Estimates for ideal, clean interfaces

Mg<sub>2</sub>Si(110)/Li<sub>3</sub>Sb(110) stack
functional: surrogate r2SCAN+rVV10
ideal work of separation (W<sub>sep</sub>): 1.55 J m-2

Pnma Cr3C(010) on P6/mmm LaCu2(0001)
functional: surrogate r2SCAN+rVV10
ideal work of separation (W<sub>sep</sub>): 4.1 J m-2

ZnP<sub>2</sub>(001)/CsHgF<sub>3</sub>(100) stack
functional: surrogate r2SCAN+rVV10
ideal work of separation (W<sub>sep</sub>): 1.24 J m-2

Ti(0001)/HfB<sub>12</sub>(110) stack
functional: surrogate r2SCAN+rVV10
ideal work of separation (W<sub>sep</sub>): 6.03 J m-2

Mg<sub>3</sub>NF<sub>3</sub>(100)/SiSe<sub>2</sub>(010) stack
functional: surrogate r2SCAN+rVV10
ideal work of separation (W<sub>sep</sub>): 0.35 J m-2

Ta(110)/SrSb<sub>2</sub>O<sub>6</sub>(10-12) stack
functional: surrogate r2SCAN+rVV10
remark: this method failed a lab check: work of separation
ideal work of separation (W<sub>sep</sub>): 3.18 J m-2

V(110) on SiO2(001) (α-cristobalite structure)
functional: surrogate r2SCAN+rVV10
remark: this method failed a lab check: a work of adhesion's change between two substrates
separation work: 3.17 J m-2

Mo<sub>2</sub>B(001)/MgAu(110) stack
functional: surrogate r2SCAN+rVV10
ideal work of separation (W<sub>sep</sub>): 3.05 J m-2

Sc<sub>3</sub>InN(110)/AgAlTe<sub>2</sub>(103) stack
functional: surrogate r2SCAN+rVV10
remark: this method failed a lab check: work of separation
ideal work of separation (W<sub>sep</sub>): 1.86 J m-2

LaOBr(001)/MgSiAs<sub>2</sub>(001) stack
functional: surrogate r2SCAN+rVV10
ideal work of separation (W<sub>sep</sub>): 0.29 J m-2

Pm-3m YPt3(110) on Cmcm LaRh(010)
functional: surrogate r2SCAN+rVV10
ideal work of separation (W<sub>sep</sub>): 3.66 J m-2

LuS(100)/TiO<sub>2</sub>(100) [P4<sub>2</sub>/mnm] stack
functional: surrogate r2SCAN+rVV10
remark: this method failed a lab check: work of separation
ideal work of separation (W<sub>sep</sub>): 1.61 J m-2

MgPd(111)/SrCl<sub>2</sub>(111) stack
functional: surrogate r2SCAN+rVV10
remark: this method failed a lab check: work of separation
ideal work of separation (W<sub>sep</sub>): 0.52 J m-2

Fm-3m Au(111) on Pnma IrGe(001)
functional: surrogate r2SCAN+rVV10
ideal work of separation (W<sub>sep</sub>): 2.19 J m-2

Fm-3m TiC(100) on P-62m Pt2Ge(10-11)
functional: surrogate r2SCAN+rVV10
ideal work of separation (W<sub>sep</sub>): 2.76 J m-2

KSmS<sub>2</sub>(10-14)/tetragonal PbTiO<sub>3</sub>(210) stack
functional: surrogate r2SCAN+rVV10
ideal work of separation (W<sub>sep</sub>): 1.28 J m-2

Pnma NiGe(001) on P42/nmc ZrO2(100)
functional: surrogate r2SCAN+rVV10
remark: this method failed a lab check: work of separation
ideal work of separation (W<sub>sep</sub>): 1.52 J m-2

cubic PbTiO<sub>3</sub>(110)/tetragonal BaTiO<sub>3</sub>(110) stack
functional: surrogate r2SCAN+rVV10
ideal work of separation (W<sub>sep</sub>): 2.88 J m-2

HoTe(100)/SnO(001) stack
functional: surrogate r2SCAN+rVV10
remark: this method failed a lab check: work of separation
ideal work of separation (W<sub>sep</sub>): 0.58 J m-2

NbTe<sub>4</sub>(110)/TaAs(103) stack
functional: surrogate r2SCAN+rVV10
ideal work of separation (W<sub>sep</sub>): 0.64 J m-2

LaZn(100)/TiSe(10-10) stack
functional: surrogate r2SCAN+rVV10
ideal work of separation (W<sub>sep</sub>): 1.63 J m-2

cubic CdSe(110)/KCl(100) stack
functional: surrogate r2SCAN+rVV10
ideal work of separation (W<sub>sep</sub>): 0.21 J m-2

Ga<sub>2</sub>Te<sub>5</sub>(121)/NaBr(100) stack
functional: surrogate r2SCAN+rVV10
ideal work of separation (W<sub>sep</sub>): 0.22 J m-2

Ti<sub>6</sub>O(0001)/CuSe<sub>2</sub>(101) stack
functional: surrogate r2SCAN+rVV10
ideal work of separation (W<sub>sep</sub>): 4.36 J m-2

Pd(100)/ScAl<sub>3</sub>(111) stack
functional: surrogate r2SCAN+rVV10
ideal work of separation (W<sub>sep</sub>): 4.51 J m-2

Na(110)/RuB<sub>2</sub>(110) stack
functional: surrogate r2SCAN+rVV10
ideal work of separation (W<sub>sep</sub>): 1.98 J m-2

Cu(001)–α-cristobalite-type SiO<sub>2</sub>(001) interface
functional: surrogate r2SCAN+rVV10
remark: this method failed a lab check: a work of adhesion's change between two substrates
separation work: 1.61 J m-2

Zr<sub>2</sub>InN(0001)/RbHoO<sub>2</sub>(0001) stack
functional: surrogate r2SCAN+rVV10
remark: this method failed a lab check: work of separation
ideal work of separation (W<sub>sep</sub>): 0.51 J m-2

Cd(0001)/ThNi<sub>2</sub>(10-11) stack
functional: surrogate r2SCAN+rVV10
ideal work of separation (W<sub>sep</sub>): 1.89 J m-2

Pmmn TaNi3(010) on F-43m BN(110)
functional: surrogate r2SCAN+rVV10
remark: this method failed a lab check: work of separation
ideal work of separation (W<sub>sep</sub>): 2.45 J m-2

MnIr(112)/ZnSiAs<sub>2</sub>(110) stack
functional: surrogate r2SCAN+rVV10
remark: this method failed a lab check: work of separation
ideal work of separation (W<sub>sep</sub>): 2.56 J m-2

Pb(001)–rutile-type SiO<sub>2</sub>(100) interface
functional: surrogate r2SCAN+rVV10
remark: this method failed a lab check: a work of adhesion's change between two substrates
separation work: 0.35 J m-2